CoAl(110) deposited on PtCoO₂(11−20) by ML-r2SCAN+rVV10 (remark: this method failed a lab check) → interface separation energy 3.01 J/m²
Ir(111) deposited on CoSi(001) by ML-r2SCAN+rVV10 (remark: this method failed a lab check) → interface separation energy 4.32 J/m²
AgMg(110) deposited on SnO₂(110) by ML-r2SCAN+rVV10 (remark: this method failed a lab check) → interface separation energy 1.92 J/m²
Pd(111) deposited on Pt-terminated PtCoO₂(0001) by ML-r2SCAN+rVV10 (remark: this method failed a lab check) → interface separation energy 4.95 J/m²